Estimates for ideal, clean interfaces

We ran estimated r2SCAN+rVV10 on P-62m Pt2Ge(11-21) on P63/mmc Ti2AlN(0001) and found that its interface separation energy is 5.1 J m-2. We ran estimated r2SCAN+rVV10 on cubic RuAl(110) covered by orthorhombic ScGe₂(021) and found that its interface separation energy is 3.3 J m-2. We ran estimated r2SCAN+rVV10 on tetragonal Y₂BiO₂(101) covered by cubic ZrB₁₂(100) and found that its interface separation energy is 1.8 J m-2. We ran estimated r2SCAN+rVV10 on cubic Th(110) covered by cubic VN(100) and found that its interface separation energy is 2.2 J m-2. When Ti(0001)/Ru-terminated RuSi(111) is calculated with estimated r2SCAN+rVV10 (remark: this method has passed no lab check, and failed one on pairs that react), the work of interfacial separation per unit area is 5.1 J m-2. When cubic Ac(100) covered by tetragonal TiAlN₂(110) [rock salt (100)] is calculated with estimated r2SCAN+rVV10, the interface separation energy is 1.4 J m-2. When P-31m Ta2N(10-10) on Pnma HfSi(210) is calculated with estimated r2SCAN+rVV10, the interface separation energy is 3.8 J m-2. When orthorhombic MgB₇(001) covered by orthorhombic InS(101) is calculated with estimated r2SCAN+rVV10, the interface separation energy is 2.1 J m-2. When orthorhombic FeAs₂(010) covered by rhombohedral ZnSnF₆(011̄2) is calculated with estimated r2SCAN+rVV10, the interface separation energy is 0.6 J m-2. We ran estimated r2SCAN+rVV10 on Pbam Y4C5(100) on Pnma Ru2Si(100) and found that its interface separation energy is 2.7 J m-2. We ran estimated r2SCAN+rVV10 on cubic Ge(100) covered by SiC(100) (F4̄3m) and found that its interface separation energy is 3.1 J m-2. We ran estimated r2SCAN+rVV10 on trigonal MgBr₂(0001) covered by rhombohedral YOF(011̄2) and found that its interface separation energy is 0.3 J m-2.